the WC (101̄1)/SrZn₂As₂ (101̄1) interface was studied in ML-r2SCAN+rVV10 (remark: this method failed a lab check), where its work of separation (WoS) equals 1.9 J m-2.
Within ML-r2SCAN+rVV10, P-62m Pd2Si(10-10) on P63/mmc WSe2(0001) (remark: this method failed a lab check) is found to have a work of separation (WoS) of 0.7 J m-2.
R-3m Y2C(0001) on I41/amd YPO4(100) was studied in ML-r2SCAN+rVV10 (remark: this method failed a lab check), where its work of separation (WoS) equals 1.3 J m-2.
the Zr (101̄0)/rhombohedral MoS₂ (0001) interface was studied in ML-r2SCAN+rVV10 (remark: this method failed a lab check), where its work of separation (WoS) equals 2.1 J m-2.
Within ML-r2SCAN+rVV10, the KBr (100)/BaSnO₃ (100) interface, lattice match 2 (remark: this method failed a lab check) is found to have a work of separation (WoS) of 0.6 J m-2.
Within ML-r2SCAN+rVV10, the MgAu (100)/W₅Si₃ (100) interface (remark: this method failed a lab check) is found to have a work of separation (WoS) of 2.5 J m-2.
Within ML-r2SCAN+rVV10, the SrH₂ (100)/BeS (111)B interface (remark: this method failed a lab check) is found to have a work of separation (WoS) of 1.4 J m-2.
the rhombohedral GeTe (112̄0)/AuBr (001) interface was studied in ML-r2SCAN+rVV10 (remark: this method failed a lab check), where its work of separation (WoS) equals 0.2 J m-2.
Within ML-r2SCAN+rVV10, the SrSe (100)/CuInSe₂ (101) interface (remark: this method failed a lab check) is found to have a work of separation (WoS) of 0.4 J m-2.
Within ML-r2SCAN+rVV10, the Ru₇B₃ (101̄0)/BaAu₂O₄ (110) interface (remark: this method failed a lab check) is found to have a work of separation (WoS) of 3.6 J m-2.
Within ML-r2SCAN+rVV10, the Pt (111)/Ag₂GeS₃ (110) interface (remark: this method failed a lab check) is found to have a work of separation (WoS) of 1.9 J m-2.
Within ML-r2SCAN+rVV10, the Sr₂Ru₃O₁₀ (100)/TaAs₂ (201̄) interface (remark: this method failed a lab check) is found to have a work of separation (WoS) of 1.3 J m-2.
Within ML-r2SCAN+rVV10, the CoGa₃ (001)/Ho (0001) interface (remark: this method failed a lab check) is found to have a work of separation (WoS) of 3.4 J m-2.
the TiH₂ (112)/BAs (110) interface was studied in ML-r2SCAN+rVV10 (remark: this method failed a lab check), where its work of separation (WoS) equals 1.7 J m-2.
Within ML-r2SCAN+rVV10, the PdS (101)/Bi₂O₂Te (103) interface (remark: this method failed a lab check) is found to have a work of separation (WoS) of 1.0 J m-2.
the MnGa (001)/Ti₅Te₄ (110) interface was studied in ML-r2SCAN+rVV10 (remark: this method failed a lab check), where its work of separation (WoS) equals 1.6 J m-2.
Within ML-r2SCAN+rVV10, I-42m Cu2HgGeS4(103) on I-42d CuGaSe2(103) (remark: this method failed a lab check) is found to have a work of separation (WoS) of 1.3 J m-2.
Within ML-r2SCAN+rVV10, the V₃Sb (110)/Bi₂Ti₄O₁₁ (201) interface (remark: this method failed a lab check) is found to have a work of separation (WoS) of 3.6 J m-2.
the CaAg (010)/CaNb₂O₄ (100) interface was studied in ML-r2SCAN+rVV10 (remark: this method failed a lab check), where its work of separation (WoS) equals 1.3 J m-2.
P63/mmc MoSe2(0001) on Pa-3 MgTe2(100) was studied in ML-r2SCAN+rVV10 (remark: this method failed a lab check), where its work of separation (WoS) equals 0.2 J m-2.
Within ML-r2SCAN+rVV10, the PbZrO₃ (100)/Cr₃C₂ (001) interface (remark: this method failed a lab check) is found to have a work of separation (WoS) of 1.6 J m-2.
the LuNbO₄ (110)/cubic GaN (100) interface, lattice match 2 was studied in ML-r2SCAN+rVV10 (remark: this method failed a lab check), where its work of separation (WoS) equals 2.6 J m-2.
Within ML-r2SCAN+rVV10, the Pt (111)/α-W (100) interface (remark: this method failed a lab check) is found to have a work of separation (WoS) of 5.8 J m-2.
Within ML-r2SCAN+rVV10, the LaSn₃ (100)/rhombohedral Al₂O₃ (0001) interface (remark: this method failed a lab check) is found to have a work of separation (WoS) of 1.4 J m-2.
Within ML-r2SCAN+rVV10, the GaSb (100)/HoAs (100) interface (remark: this method failed a lab check) is found to have a work of separation (WoS) of 0.9 J m-2.
Within ML-r2SCAN+rVV10, the Sb (0001)/MgS (100) interface (remark: this method failed a lab check) is found to have a work of separation (WoS) of 0.3 J m-2.
the OsAl₂ (001)/trigonal La₂O₃ (0001) interface was studied in ML-r2SCAN+rVV10 (remark: this method failed a lab check), where its work of separation (WoS) equals 1.5 J m-2.
Within ML-r2SCAN+rVV10, the Hf₃Te₂ (001)/Ti₂AlN (0001) interface (remark: this method failed a lab check) is found to have a work of separation (WoS) of 1.9 J m-2.
the rhombohedral Al₂O₃ (0001)/RuO₂ (110) interface was studied in ML-r2SCAN+rVV10 (remark: this method failed a lab check), where its work of separation (WoS) equals 1.2 J m-2.
Within ML-r2SCAN+rVV10, Pnma CaTiO3(010) on P-6m2 InSe(0001) (remark: this method failed a lab check) is found to have a work of separation (WoS) of 0.4 J m-2.
I4/mmm Th2N2Te(101) on Cmce Bi2TeO6(010) was studied in ML-r2SCAN+rVV10 (remark: this method failed a lab check), where its work of separation (WoS) equals 1.5 J m-2.
R-3m NaHoS2(10-14) on Fd-3m Si(110), fit 2 was studied in ML-r2SCAN+rVV10 (remark: this method failed a lab check), where its work of separation (WoS) equals 0.8 J m-2.